{"compound": "Ac4Np2PdSe3N4", "space_group": "P-1, #2", "method": "ML-r2SCAN+rVV10", "valence-band hole effective mass [m_e]": 2.13}